formula, symmetry, functional, result
CaMg2P2, #14, ML-r2SCAN+rVV10, heat of formation -1.0 eV per atom
Ba4As2O, #107, ML-GW (G0W0@r2SCAN), estimated Eg 1.6 eV